These calculated values have been blurred a little, so none is exact

| compound | space group | system | functional | remark | result |
|---|---|---|---|---|---|
| C | Fd-3m | P on C's site next to S on C's site | approximate HSE06 | - | pair binding energy (P_C(0) + S_C(-1) → P_C–S_C(-1)) 1.68 eV |
| monoclinic HfO2 | P21/c | Zr_Hf-V_Hf complex | approximate HSE06 | the host may rearrange around Zr_Hf–v_Hf(+1); a lower state of Zr_Hf–v_Hf(+1) may be missing; v_Hf(+1) can rearrange into a lower defect; the host may rearrange around v_Hf(+1); a lower state of v_Hf(+1) may be missing | equilibrium binding energy at the host's own trapped hole's level -0.08 eV |
| InGaZnO4 | P2/m | nearest-neighbour pair of the Hf-on-In substitution and a single Zn atom replacing Ga, an ordered alloy | approximate HSE06 | - | binding energy (positive if they attract) (Fermi level at mid-gap) -0.02 eV |
| α-quartz SiO2 | - | C in place of one Si atom next to a H_i interstitial | approximate HSE06 | - | complex binding energy, C_Si(0) + H_i(-1) → C_Si–H_i(-1) 1.84 eV |
| alpha-GaN | - | one As atom in place of a host N atom and one Mn atom in place of a host Ga atom side by side | approximate HSE06 | - | fixed-charge binding energy for As_N(0) + Mn_Ga(0) → As_N–Mn_Ga(0) 0.67 eV |
| alpha-Al2O3 | - | missing O atom beside a C atom occupying an O site | approximate HSE06 | the host may rearrange around C_O–v_O(-3); a lower state of C_O–v_O(-3) may be missing | binding energy of the -3 complex 0.61 eV |
| zinc-blende BAs | - | Si in place of one B atom beside an As atom occupying a B site | approximate HSE06 | - | complex binding energy, As_B(+2) + Si_B(+1) → As_B–Si_B(+3) -0.59 eV |
| diamond cubic Si | Fd-3m | O interstitial beside Bi in place of one Si atom | approximate HSE06 | - | energy gain upon Bi_Si(+1) + O_i(0) → Bi_Si–O_i(+1) 0.2 eV |
| In0.5Ga0.5As, with In and Ga in alternate (001) planes (the real alloy is mostly random) | - | Sn on the In sublattice adjacent to substitutional Be on the Ga site | approximate HSE06 | Be_Ga–Sn_In(0) can rearrange into a lower defect | binding energy (positive if they attract) (between neutral defects) 0.73 eV |
| 4H-SiC | - | Be occupying one Si site and a single Ge atom replacing Si side by side | approximate HSE06 | - | charge-neutral pair binding energy 0.47 eV |
| β-Ga2O3 | - | N_O-Zr_Ga pair | approximate HSE06 | N_O–Zr_Ga(+5) may not be converged; the host may rearrange around N_O–Zr_Ga(+5) | binding energy evaluated at the host's own trapped hole's level -2.23 eV |
| wurtzite AlN | - | Ge_Al-Zr_Al pair | approximate HSE06 | the host may rearrange around Ge_Al–Zr_Al(-2) | binding energy (positive if they attract) (Ge_Al(-1) + Zr_Al(-1) → Ge_Al–Zr_Al(-2)) 1.03 eV |